Estimates, from a fitted model

# ML-estimated coefficient of linear thermal expansion [10⁻⁶/K]; ML-estimated Debye temperature [K]
cobalt magnesium oxide Co0.06Mg0.94O 11.9 890
Ga6Sc3V2 intermetallic 13.3 400
Ti2AlC0.59N0.41 8.1 730
titanium magnesium carbide Ti2MgC 8.7 560
LaMn2Ag intermetallic 14.4 200
aluminum titanium carbide Al0.4Ti0.6C 8.6 850
Fe0.98Ni0.02 intermetallic 11.9 460
nickel fluoride Ni2F5 16.4 410